Approximate values from a learned model for known or invented materials (not simulated directly):

Q: What does ML-DFT-r2SCAN give for Ge6 Nb1 Ti2 [C222]?
A: The predicted band gap E$_g$ is 0.00 eV.